1. rhombohedral Rb₂Al₄TlGa₂Br₂₁ [R-3, No. 148], carriers: holes: ML-HSE06 with spin-orbit coupling where it matters, averaged at 300 K, over all directions average effective mass of holes with the HSE06 hybrid functional 9.5 m₀
2. LuTe2 [C2/m]: ML-r2SCAN meta-GGA effective hole mass 0.37 m₀
3. trigonal RbKRuF₆ [P312, No. 149]: ML-r2SCAN meta-GGA effective hole mass 39 m₀
4. SrBi2NiSe5 [Cmcm]: ML-r2SCAN meta-GGA effective hole mass 1.04 m₀
5. monoclinic Ga₂GeTe₄ [Cm, No. 8]: ML-HSE06 with spin-orbit coupling where it matters, averaged at 300 K, over all directions average effective mass of holes with the HSE06 hybrid functional 0.38 m₀
6. rhombohedral YbPuO₄ [R-3m, No. 166]: ML-r2SCAN meta-GGA effective hole mass 3.14 m₀
7. trigonal BaZn₃O₄ [P312, No. 149]: ML-r2SCAN meta-GGA effective hole mass 2.16 m₀
8. tetragonal Rb₄Pb₃Br₁₀ [I4/mmm, No. 139]: ML-r²SCAN+rVV10 effective hole mass 0.285 m₀
9. monoclinic Cs₂Bi₈Se₁₃ [P2₁/m, No. 11]: ML-r²SCAN+rVV10 effective hole mass 1.23 m₀
10. triclinic C₁₆H₁₉ClO₃ [P-1, No. 2]: ML-r²SCAN+rVV10 effective hole mass 11.8 m₀
11. monoclinic MnPO₄ [P2₁/c, No. 14]: ML-r²SCAN+U effective hole mass 4.0 m₀
12. triclinic C₁₀H₁₆F₆N₁₀O₂Si [P-1, No. 2]: ML-r²SCAN+rVV10 effective hole mass 8.7 m₀
13. monoclinic HgCdS₂ [P2₁/m, No. 11]: ML-r²SCAN+rVV10 effective hole mass 0.67 m₀
14. cubic Sr₄SnAs₄ [P-43n, No. 218]: ML-r²SCAN+rVV10 effective hole mass 1.02 m₀
15. rhombohedral Rb₄K₃NaBr₈ [R-3m, No. 166]: ML-r²SCAN+rVV10 effective hole mass 4.1 m₀
16. triclinic Sr₃P₄O₁₃ [P-1, No. 2]: ML-r2SCAN meta-GGA effective hole mass 16.1 m₀
17. Na4Lu3Ga3O11 [P23]: ML-r2SCAN meta-GGA effective hole mass 12.4 m₀
18. trigonal Tl₃CaNi₂F₉ [P-3m1, No. 164]: ML-r²SCAN+U effective hole mass 3.7 m₀
19. Nd4Ti4Se7O7 [P1]: ML-r²SCAN+U effective hole mass 0.91 m₀
20. monoclinic TlZnAsO₄ [P2₁, No. 4]: ML-r2SCAN meta-GGA effective hole mass 3.9 m₀
21. rhombohedral Rb₂Mn(IO₃)₆ [R-3, No. 148]: ML-r2SCAN meta-GGA effective hole mass 19.7 m₀
22. triclinic KYH₂As₂O₈ [P-1, No. 2]: ML-r2SCAN meta-GGA effective hole mass 12.6 m₀
23. monoclinic CeSb₃S₆ [P2₁/m, No. 11]: ML-r²SCAN+rVV10 effective hole mass 15.1 m₀
24. rhombohedral GdHBr₂ [R3m, No. 160]: ML-r²SCAN+rVV10 effective hole mass 1.59 m₀